Learned estimates of DFT results for real and hypothetical materials.

Calculations on Pt2CuZn (Fm-3m, No. 225) with ML-DFT (r2SCAN) yield a K of 209 GPa.
With ML-DFT (r2SCAN), we obtain for C12H8MnN6O5 (P-1, No. 2) a K of 19 GPa.
With ML-DFT (r2SCAN), we obtain for ZrV2Fe (Ama2, No. 40) a K of 118 GPa.
Calculations on niobium(V) oxynitride (P1, No. 1) with ML-DFT (r2SCAN) yield a K of 249 GPa.
With ML-DFT (r2SCAN), we obtain for SrCo6As4 (P-6m2, No. 187) a K of 125 GPa.
With ML-r2SCAN+rVV10, we obtain for Na(XeF2)2(PF6) (Cc, No. 9) a K of 19 GPa.
Calculations on HgPdO(NbO4) (C2/c, No. 15) with ML-DFT (r2SCAN) yield a K of 76 GPa.
Calculations on Ca2CuIrO6 (I4/m, No. 87) with ML-DFT (r2SCAN) yield a K of 135 GPa.
Calculations on YMgZnGa (F-43m, No. 216) with ML-DFT (r2SCAN) yield a K of 64 GPa.
With ML-DFT (r2SCAN), we obtain for CuAl2Te3S (P1, No. 1) a K of 35 GPa.
Calculations on Rb3Gd(PO4)2 (P21/m, No. 11) with ML-DFT (r2SCAN) yield a K of 50 GPa.
With ML-DFT (r2SCAN), we obtain for CuSr2Pt7B2 (R-3m) a K of 158 GPa.